Machine-learning estimates, not calculations

Q: What does surrogate r2SCAN+rVV10 give for P21/m Pt6Si5(001) on F-43m CdS(110) (remark: this method failed a lab check: work of separation)?
A: The work of separation W_sep is 1.06 J/m².

Task: estimate the surrogate r2SCAN+rVV10 result for the cubic CoSi2(111)/rhombohedral AgInO2(01-12) interface (remark: this method failed a lab check: work of separation).
Answer: work of separation W_sep 1.77 J/m²

Task: estimate the surrogate r2SCAN+rVV10 result for the TaN(10-11) [P-62m]/hexagonal Ta5N6(10-10) interface.
Answer: work of separation W_sep 3.9 J/m²

Q: What does surrogate r2SCAN+rVV10 give for the tetragonal SrGa4(103)/monoclinic TaAs2(10-1) interface?
A: The work of separation W_sep is 1.34 J/m².